Surrogate-model predictions

## cubic GaP, Cl on P's site next to Si on P's site
ML-estimated HSE06 results
binding energy (positive if they attract) (Cl_P(0) + Si_P(-1) → Cl_P–Si_P(-1)): 0.15 eV

## β-Ga2O3, single Be atom replacing Ga adjacent to the Sr-on-Ga substitution
surrogate HSE06 results
complex binding energy, Be_Ga(0) + Sr_Ga(+1) → Be_Ga–Sr_Ga(+1): 1.4 eV

## zinc-blende SiGe (F-43m), Sn_Ge-Ni_i pair, an ordered alloy
surrogate HSE06 results
complex binding energy, Sn_Ge(0) + Ni_i(0) → Sn_Ge–Ni_i(0): 0.07 eV

## rutile GeO2 (P42/mnm), carbon at an oxygen site next to strontium replacing a germanium atom
ML-HSE06 results
binding energy (positive if they attract) (C_O(-1) + Sr_Ge(-2) → C_O–Sr_Ge(-3)): -1.32 eV

## diamond cubic Si (Fd-3m), cobalt atom at an interstitial site next to a fluorine atom at an interstitial site
ML-predicted HSE06 results
binding energy for E_F pinned at the valence band's top: -0.14 eV

## zinc-blende ZnSe, nearest-neighbor pair of silicon substituting for zinc and substitutional lutetium on the zinc sublattice
surrogate HSE06 results
association energy for Lu_Zn(+1) + Si_Zn(+2) → Lu_Zn–Si_Zn(+3): -0.6 eV

## zinc-blende AlAs (F-43m), first-neighbour pair formed by Mo at a site normally held by Al and the N_i defect
ML-predicted HSE06 results
binding energy at E_F = mid-gap: 1.1 eV

## polar orthorhombic HfO2, As_O-Sc_Hf pair
ML-estimated HSE06 results
fixed-charge binding energy (q = +4): 1.66 eV